Rough figures, taken from calculations and perturbed at random.

For the complex binding energy (positive = bound) for (Li_Mg-Ti_Mg)⁰ formed from Li_Mg⁻¹ + Ti_Mg⁺¹ for Li on Mg's site next to Ti on Mg's site in MgO (Fm-3m), the approximate DFT-r2SCAN value is about 0.7 eV.
According to approximate DFT-HSE06, the complex binding energy (positive = bound) for (Ca_Ga-Si_Ga)⁺¹ formed from Ca_Ga⁰ + Si_Ga⁺¹ for Ca on Ga's site next to Si on Ga's site in beta-Ga2O3 (C2/m) equals 0.7 eV.
Approximate DFT-r2SCAN puts the activation energy for diffusion (Ea) for vacancy-mediated W diffusion on the Mo sublattice in bcc molybdenum (Im3̄m) at 4.67 eV.
The conduction band step from PtTeSe to PtS₂ obtained with approximate r2SCAN+rVV10 with HSE06 band edges for monolayer PtS₂ stacked on monolayer PtTeSe is about 0.18 eV.
Within approximate DFT-HSE06, the complex binding energy (positive = bound) for neutral defects for Ga on Hf's site next to Ti on Hf's site in HfZrO4 (Pc, an ordered alloy) comes to about 0.43 eV.
Question: For phosphorus incorporated interstitially in an amorphous Ti₀.₅₀Si₀.₅₀ film contacting Si (site 3 of sample 6, with 1 titanium and 4 silicon neighbors), what is the change in n-type Schottky barrier height in approximate HSE06 + SOC? Answer: about 0.1 eV.
Based on approximate r2SCAN+rVV10 with HSE06 band edges, the conduction band step from MoSTe to PdS₂ for monolayer PdS₂ stacked on monolayer MoSTe is estimated at about -0.66 eV.
For O hopping between interstitial positions in orthorhombic nickel monosilicide (Pnma), we find the approximate DFT-r2SCAN three-dimensional diffusion barrier (upper limit) to be about 0.41 eV.
The table lists the approximate DFT-HSE06 (0/-2) transition level below the conduction band for a Sr-site vacancy (V_Sr) in tetragonal strontium titanate (I4/mcm) (remark: sensitive to the host's soft mode; the perfect host can distort, which the reference lacks; the host may rearrange around v_Sr(0)) as about 2.61 eV.
Turning to In0.1875Al0.8125As0.75P0.25/In0.0625Al0.6875Ga0.25As on GaAs(001), the approximate HSE06 + SOC conduction band step from In₀.₁₈₇₅Al₀.₈₁₂₅As₀.₇₅P₀.₂₅ to In₀.₀₆₂₅Al₀.₆₈₇₅Ga₀.₂₅As amounts to about -0.03 eV.
For P in place of Ge at the interface of GaAs on Ge(001) (1.55×10¹⁴ per cm²), the energy change on moving the impurity from the main interface site to a substitutional site in the germanium interior at the approximate DFT-r2SCAN level of theory is 0.2 eV.
Result for Zn hopping between interstitial positions in ordered zinc-blende SiGe (F4̄3m, neutral), approximate DFT-HSE06 level, migration barrier in all three dimensions: about 1.0 eV.
The approximate DFT-HSE06 complex binding energy (positive = bound) for neutral defects for Mg on Sc's site next to N on O's site in cubic Sc2O3 (Ia-3) is 2.21 eV.
